Source of all values: a machine-learned model estimating the named method's output, not calculations or measurements. Some random noise has been added.

The surrogate HSE06 data give the stepwise interstitial binding energy for Au at an interstitial site held at the vacancy-centred P3V cluster in Si (remark: all defects neutral) as 4.27 eV.
In the case of a cluster of two P substituted next to a vacancy in Ge after capturing interstitial Mn, the trap binding energy (last interstitial only, all species neutral, positive if trapped) from surrogate HSE06 is 3.9 eV.
Surrogate HSE06 | a single B interstitial as a nearest neighbour of a single Ga atom replacing Si in SiGe (F-43m) (remark: all defects neutral) | pairwise binding energy | 0.55 eV
Within surrogate HSE06, the pairwise binding energy for the P-on-Si substitution immediately neighbouring one Na atom in place of a host Si atom in SiGe, ordered as zinc blende (the real alloy is random) (remark: all defects neutral) comes to 1.3 eV.
Question: For a defect pair in Si (Fd-3m) with the B_i defect next to Ni occupying one Si site (remark: all defects neutral), what is the defect-defect binding energy in surrogate HSE06? Answer: 3.97 eV.
The surrogate HSE06 functional places the interstitial-to-cluster binding energy for germanium containing an interstitial Mn atom attached to a cluster of one Ga substituted next to a vacancy (remark: all defects neutral) at 3.7 eV.
The table lists the surrogate HSE06 complex binding energy (sum of the two neutral formation energies minus that of the neutral pair) for one P atom in place of a host Ge atom directly beside a single S atom replacing Ge in SiGe as 0.6 eV.
In surrogate HSE06, the defect-pair binding energy associated with Cd at a site normally held by Ge and substitutional Co side by side in germanium (remark: all defects neutral) is 0.11 eV.
Our surrogate HSE06 estimate of the neutral complex binding energy for Fe occupying one Si site adjacent to Mg at a site normally held by Ge in SiGe (F-43m) is 1.5 eV.
When the nearest-neighbour configuration of a single Cu interstitial and substitutional Mg on the Ge site in SiGe, ordered as zinc blende (the real alloy is random) is treated with surrogate HSE06, the binding energy (separated minus paired, all defects neutral) is about 2.1 eV.
This section concerns SiGe (F-43m) with the Ta_i defect sitting right next to Hf at an interstitial site (remark: all defects neutral), whose defect-defect binding energy in surrogate HSE06 is 1.2 eV.
With surrogate HSE06, the incremental interstitial binding energy for a cluster of four Se substituted next to a vacancy in Si after capturing the Ni interstitial (remark: all defects neutral) is about 0.7 eV.
For the stepwise interstitial binding energy of the defect in silicon made by adding one Zn atom in an interstitial position to a vacancy with three C on neighbouring lattice sites (remark: all defects neutral), surrogate HSE06 yields about 4.66 eV.
